zinc selenide/Al0.3125Ga0.6875P heterojunction, (001) orientation, at the in-plane lattice constant of GaAs | ML-HSE06 + spin-orbit coupling (remark: this method failed a lab check) | hole barrier from the first layer into the second -0.43 eV
gallium arsenide/Hg0.3125Zn0.6875S0.75Te0.25 heterojunction, (110) orientation, at the in-plane lattice constant of GaAs | ML-HSE06 + spin-orbit coupling (remark: this method failed a lab check) | hole barrier from the first layer into the second 0.51 eV